Mg2Ge2AsP3 (C2), P vacancy by ML-HSE06 hybrid DFT (remark: further charges may be stable) => (+1/0) CTL above the VBM 0.68 eV
double perovskite Sr2NiUO6, (001) surface plane by ML-r2SCAN meta-GGA => surface energy γ 1.09 J/m²
glassy S44Ge25Se22As9 by ML-r2SCAN+rVV10 (remark: a learned potential made the glass) => energy of formation -0.21 eV/atom
SnH14C19O4 (Pna21) by ML-HSE06 hybrid DFT => optical dielectric constant 3.09